These calculated values have been blurred a little, so none is exact.

According to approximate r²SCAN (VASP, unrelaxed, k points: 4), the segregation energy from the bulk for substitutional Se on Si site 2 (1 Ge and 3 Si neighbors) in layer 5 of the a-Ti0.50(Si,Ge)0.50/Si0.5Ge0.5 interface (sample 13) equals about -0.57 eV.
The approximate r²SCAN (VASP, relaxed, spin orbit: False) segregation energy from the bulk for substitutional Sn on Si site 7 (7 Ti and 2 Si neighbors) in the film of the amorphous Ti0.62Si0.38/Si contact (sample 4) is about 0.79 eV.
As for silicon contacted by amorphous Zr0.50Si0.50 (sample 1) with Ga in place of Si at site 1 of plane 4 (4 neighboring Si atoms), the segregation energy from the bulk with approximate r²SCAN (VASP, relaxed) comes out at -0.04 eV.
The approximate r²SCAN (VASP, relaxed) result for the segregation energy from the bulk of P_Si at the a-Ni0.50(Si,Ge)0.50/Si0.5Ge0.5 contact (sample 3, plane 1, site 3, neighbors: 3 Ni, 2 Ge, 1 Si) is -1.12 eV.
[approximate r²SCAN (VASP, relaxed, force limit: 0.01, spin orbit: False)] The segregation energy from the bulk for silicon contacted by amorphous Zr0.50Si0.50 (sample 2) with Sn in place of Si at site 1 of plane 4 (4 neighboring Si atoms) is about 0.2 eV.
